{"compound": "YBO2Te", "space_group": "Cmc21", "method": "ML-r²SCAN", "mass density [g/cc]": 4.08}
{"compound": "LaC6", "space_group": "Pm-3m", "method": "ML-r²SCAN", "mass density [g/cc]": 4.57}
{"compound": "Ca3Mg3Zr6MoAu3", "space_group": "R3m", "method": "ML-r²SCAN", "ε″ (interband, 2 eV)": 21.3}
{"compound": "Zr2Si", "space_group": "P-62m", "method": "ML-r²SCAN", "real dielectric function ε1(633 nm)": -3.8}
{"compound": "IrPt3P4", "space_group": "Pm", "method": "ML-r²SCAN", "volume-normalized absorption cross section of a small nanosphere in water (700–1350 nm) [μm²/μm³]": 5.67}
{"compound": "Nb2N3F", "space_group": "C2/m", "method": "ML-r²SCAN + spin-orbit coupling", "spin splitting ΔCB [meV]": 0.0}
{"compound": "YTiRu2", "space_group": "P4/mmm", "method": "ML-r²SCAN", "ε″ (interband, 0.5 eV)": 24.9}
{"compound": "MgZn5", "space_group": "P6/mmm", "method": "ML-r²SCAN", "dielectric loss factor ε″ at 633 nm wavelength": 35.4}
{"compound": "Y8P3OFe4", "space_group": "R-3m", "method": "ML-r²SCAN", "reflectance at 650 nm [%]": 43.7}
{"compound": "BaMg4Rh2", "space_group": "R-3m", "method": "ML-r²SCAN", "mass density [g/cc]": 4.60}
{"compound": "Se3Cu4Ga", "space_group": "Pmmm", "method": "ML-r²SCAN", "MFA critical temperature Tc [K]": 86}
{"compound": "Hf2Nb5Ga", "space_group": "I4/mmm", "method": "ML-r²SCAN", "volume-normalized absorption cross section of a small nanosphere in water (400–700 nm) [μm²/μm³]": 14.0}
{"compound": "Ba2AsN", "space_group": "Cmcm", "method": "ML-r²SCAN", "ε″ (interband, 1.25 eV)": 3.32}
{"compound": "Sr4CuMgW2O12", "space_group": "P4/m", "method": "ML-r²SCAN shifted to the HSE06 gap", "threshold energy for direct absorption of 10 per micrometer [eV]": 3.92}
{"compound": "Ba2LaV3O11", "space_group": "P21/c", "method": "ML-r²SCAN+U", "tensile modulus [GPa]": 73}
{"compound": "Mg3BeSe4", "space_group": "P-43m", "method": "ML-r²SCAN+rVV10 and r²SCAN", "largest longitudinal piezoelectric modulus d [pC/N]": 3.1}
{"compound": "Cs3Na3Al6Cd2Bi6As4", "space_group": "P-1", "method": "ML-r²SCAN+rVV10", "splitting of the top two valence bands [eV]": 0.117}
{"compound": "Nb6ScCu", "space_group": "R-3", "method": "ML-r²SCAN", "ε″ (interband, 0.75 eV)": 86}
{"compound": "Sc12Co6Se", "space_group": "R-3", "method": "ML-r²SCAN", "θCW [K]": 150}
{"compound": "La3Rh6Bi5", "space_group": "Pmmn", "system": "neutral Bi-site vacancy (V_{Bi})", "method": "ML-r²SCAN", "change in net magnetic moment per vacancy [μ_B]": 0.000}
{"compound": "LaPoF", "space_group": "P-6m2", "method": "ML-r²SCAN", "highest e31,f under substrate clamping [C/m2]": 0.68}
{"compound": "LaAsS4", "space_group": "I41/acd", "method": "ML-r²SCAN", "atomic volume [Å3/atom]": 26.3}
{"compound": "MgZrV6CrRu", "space_group": "P4/mmm", "method": "ML-r²SCAN", "dielectric loss factor ε″ at 633 nm wavelength": 28.8}
{"compound": "Co (0001) deposited on Nb-ended NbB2 (0001) (aluminium diboride structure)", "method": "ML-r²SCAN+rVV10", "remark": "this method failed a lab check", "contact angle θ [deg]": 7}
{"compound": "WCrFePt", "space_group": "F-43m", "method": "ML-r²SCAN", "average interband contribution to Im(ε) in the 800–2500 nm range": 50.5}
{"compound": "amorphous Ge48S31Se21", "method": "ML-r²SCAN+rVV10", "remark": "a learned potential made the glass", "average number of nearest neighbors per atom": 2.9}
{"compound": "Mn", "space_group": "I-43m", "method": "ML-r²SCAN", "vibrational free energy F_vib at T = 100 K [meV per atom]": 29.1}
{"compound": "Cu2HgSe3", "space_group": "P31m", "method": "ML-r²SCAN", "ε″ (interband, 1.25 eV)": 7.1}
{"compound": "KBa2AsO", "space_group": "P21/m", "method": "ML-r²SCAN+rVV10 shifted to the HSE06 gap", "threshold energy for direct absorption of 10 per micrometer [eV]": 2.38}
{"compound": "ZnCr2O4 (100) grown on Sb2Se3 (100), fit 2", "method": "ML-r²SCAN+rVV10 with HSE06 band edges", "conduction band offset of ZnCr2O4 with respect to Sb2Se3 [eV]": 1.45}
{"compound": "La2Mn3AlP4", "space_group": "C2/m", "method": "ML-r²SCAN", "CIELAB lightness L*": 71.4}
{"compound": "Ti2Mn4Ga3", "space_group": "P-3m1", "method": "ML-r²SCAN", "cohesive energy [eV/atom]": 3.71}